Predictions of a model fitted to DFT.

ErCu3O2(SeO3)2F [Pmmn] / ML-r²SCAN and HSE06 / band center of the strongest IR absorption 658 1/cm
ZrSn2S6 [P4_2/m] / ML-r2SCAN / band center of the strongest IR absorption 212 1/cm
LaNd7W8N24 [P21/m] / ML-r2SCAN / band center of the strongest IR absorption 525 1/cm
Ga2Bi4SeO8 [P-3m1] / ML-r2SCAN / band center of the strongest IR absorption 328 1/cm
KPrW2O8 [C2/c] / ML-r2SCAN / band center of the strongest IR absorption 659 1/cm
Ba2FeSbO5 [Pnma] / ML-r²SCAN+rVV10 and PBEsol+U / band center of the strongest IR absorption 477 1/cm
TlNiPdF5 [Imma] / ML-r²SCAN and HSE06 / band center of the strongest IR absorption 510 1/cm
Y2GeTe4 [C2/m] / ML-r²SCAN+rVV10 and r²SCAN / band center of the strongest IR absorption 105 1/cm
LiSmS2 [R-3m] / ML-r2SCAN / band center of the strongest IR absorption 170 1/cm
Na3Ca7Hg2Sb3As4 [Pnma] / ML-r²SCAN+rVV10 and r²SCAN / band center of the strongest IR absorption 178 1/cm
Sn5TeS4 [Cmc21] / ML-r²SCAN and HSE06 / band center of the strongest IR absorption 165 1/cm
Ca2Mg3Al15BiO30 [P2] / ML-r²SCAN+rVV10 and r²SCAN / band center of the strongest IR absorption 562 1/cm
Li9NS3 [Pm-3m] / ML-r2SCAN / band center of the strongest IR absorption 389 1/cm
InGe2BiO7 [P-1] / ML-r2SCAN / band center of the strongest IR absorption 702 1/cm
Bi6SiTe10 [R-3m] / ML-r²SCAN+rVV10 and r²SCAN / band center of the strongest IR absorption 53 1/cm
MnZn3O4 [Cmmm] / ML-r2SCAN / band center of the strongest IR absorption 233 1/cm
Pr2CoScO6 [P2_1/c] / ML-r²SCAN+U and HSE06 / band center of the strongest IR absorption 444 1/cm
W2OF8 [P1] / ML-r²SCAN+U+rVV10 and HSE06 / band center of the strongest IR absorption 661 1/cm
Rb2CrO4 [Pnma] / ML-r2SCAN / band center of the strongest IR absorption 913 1/cm
BaGaCuS3O2 [Pm] / ML-r2SCAN / band center of the strongest IR absorption 615 1/cm
NaBiSe2 [R-3m] / ML-r²SCAN+rVV10 and r²SCAN / band center of the strongest IR absorption 81 1/cm
Al3Ga2I6BrO25 [Pnma] / ML-r2SCAN / band center of the strongest IR absorption 660 1/cm
CuZn2AlS4 [I-42m] / ML-r2SCAN / band center of the strongest IR absorption 393 1/cm
Cs2CrO4 [Pnma] / ML-r2SCAN / band center of the strongest IR absorption 919 1/cm